Calculated results with some random noise added

Q: What does approximate HSE06 give for the Zr_Hf-V_Hf pair in polar orthorhombic HfO2 (remark: Zr_Hf–v_Hf(0) has rearranged away from the named sites; the host may rearrange around Zr_Hf–v_Hf(0); the host may rearrange around Zr_Hf–v_Hf(-1); Zr_Hf–v_Hf can rearrange into a lower defect)?
A: The transition level above valence band (0/-1) is 1.97 eV.